Learned estimates of DFT results for known or invented materials

KLiHgPbO4 (P2/m) was studied in ML-HSE, where its estimated bandgap equals 2.14 eV.
Sn2Br3Cl (Pmn2_1) was studied in ML-r2SCAN+U+rVV10, where its electron band mass equals 0.59 mₑ.